Estimates, from a fitted model

Columns: ML-estimated band gap [eV]; ML-estimated formation enthalpy [eV/atom]
K3SClO4: 6.81 -2.1
RbAg5As2S8: 1.99 -0.30
La0.25Sm0.75ClO: 4.85 -3.5
CsLu6.72La0.28Se11: 1.67 -2.0
B4C0.9Si0.1: 1.77 -0.11
Sr0.12Ba1.88ZnS3: 3.15 -2.0
GaNaSe2: 2.93 -1.0
Dy0.85Y0.15In3S6: 1.26 -1.1
BaMg2S4: 2.99 -1.7
Bi2Si4O11: 4.94 -2.6
LiIn3Rb2Se6: 2.38 -1.0
SnO1.96S0.04: 3.75 -2.0
Pr2Nd3K5S6Se4: 3.06 -2.1
GaZn2RbH2O3: 3.93 -1.4
Sb1.73Cr0.27Se3: 0.80 -0.31
LaBTa2O8: 4.24 -3.2
Tl3SbSe0.05S2.95 [R3m]: 1.76 -0.37
RbZnC3S3N3 [P21/c]: 4.48 -0.16
Ga3Al5Sb6AsP: 1.29 -0.32
Rb2Eu2ZrP2Se10: 1.76 -1.2
SnCl1.8F0.2: 3.93 -1.2
YbN66: 5.21 0.16
Ag2GaAlSe4 [I-4]: 2.19 -0.63
MoI2O6: 2.47 -1.0
Si1.9Sn0.1Te3: 1.60 -0.17
CuLu2Nd8O16: 2.66 -3.5
PbGa2CrBaO8: 2.58 -2.1
EuAl0.75Ga1.25Se4: 2.32 -1.3
BeSiAg2Se4: 2.77 -0.49
Pb2.85Sr0.15O4: 2.19 -1.2
MgRbBr3: 6.33 -2.0
LaBa2BO6: 4.46 -3.1